These calculated values have been blurred a little, so none is exact

Within approximate HSE06, interstitial Zr (Zrᵢ) diffusion in orthorhombic Si₂N₂O (2+ charge state, unpaired electrons: 2) is found to have a migration barrier (along [0 0 1]) of 1.64 eV.
Within approximate r2SCAN, interstitial Pd (Pdᵢ) diffusion in bulk 2H-WSe₂ (neutral charge state) is found to have a migration barrier (within the (0 0 1) plane) of 0.47 eV.